Compound  Space group  Case  Theory  Remark  Transition level above valence band (0/-1) [eV]
FeSbS  P21/c, monoclinic  P on the S site (PS)  ML-r2SCAN with HSE06 band edges  further charges may be stable  0.61
Hf7SnO16  P-1, triclinic  Al on the Hf site (AlHf)  ML-r2SCAN with HSE06 band edges  further charges may be stable  1.16
Al2AsP  R3m, rhombohedral  P-on-Al antisite defect (PAl)  ML-HSE06  further charges may be stable  2.12
CsRbPdH2  R3m, rhombohedral  Pd-on-H antisite defect (PdH)  ML-DD-RSH-CAM  further charges may be stable  2.81
zinc rhodate (ZnRh2O4)  Fd-3m, cubic  Sn on the O site (SnO)  ML-HSE06  further charges may be stable  2.05
Cu2NiGeS4  R3, rhombohedral  Cu vacancy (VCu)  ML-DD-RSH-CAM  further charges may be stable  0.10
Zn2TeSe  P-4m2, tetragonal  Li on the Zn site (LiZn)  ML-DD-RSH-CAM  further charges may be stable  0.05
ZnIn2TeSe3  P1, triclinic  Li on the Zn site (LiZn)  ML-r2SCAN+rVV10 with HSE06 band edges  further charges may be stable  0.15
Rb2Te3  Cmc21  As on Te's site  ML-DD-RSH-CAM  further charges may be stable  1.18
MgSiO3  Pbca  Zr on Mg's site  ML-HSE06  further charges may be stable  6.61
zinc(II) selenide (ZnSe)  F-43m, cubic  Se-on-Zn antisite defect (SeZn)  ML-HSE06  further charges may be stable  1.89
antimony(III) fluoride (SbF3)  R-3, rhombohedral  Sb-on-F antisite defect (SbF)  ML-HSE06  further charges may be stable  3.32
YAgHg2Ge3F17  P-1, triclinic  F vacancy (VF)  ML-r2SCAN with HSE06 band edges  further charges may be stable  1.77
Pb2La2O7  Fd-3m  Mg on La's site  ML-r2SCAN with HSE06 band edges  further charges may be stable  0.67
Ba5Pt2O9  P321, trigonal  Pu on the Ba site (PuBa)  ML-r2SCAN with HSE06 band edges  further charges may be stable  2.90
CdAlSbS  R3m, rhombohedral  N on the S site (NS)  ML-HSE06  further charges may be stable  0.01
CaYScTiO6  Pc, monoclinic  C on the O site (CO)  ML-DD-RSH-CAM  further charges may be stable  3.95
Pt2AuS4  P2/m  N on S's site  ML-HSE06  further charges may be stable  0.22
BaCu2O2  I41/amd, tetragonal  interstitial H (H_{i})  ML-r2SCAN with HSE06 band edges  further charges may be stable  1.98
Mg4ZrN4  P-1  Ni on Mg's site  ML-HSE06  further charges may be stable  1.98
ZnMoO4  I41/a  interstitial O  ML-r2SCAN with HSE06 band edges  further charges may be stable  2.66
YMo2SbO9  C2/c, monoclinic  Br on the O site (BrO)  ML-r2SCAN with HSE06 band edges  further charges may be stable  3.82
ScHfSbO6  Pmc21, orthorhombic  Mg on the Sc site (MgSc)  ML-r2SCAN with HSE06 band edges  further charges may be stable  1.07
Ba2SiSe4  P21/m  B on Si's site  ML-r2SCAN+rVV10 with HSE06 band edges  further charges may be stable  0.83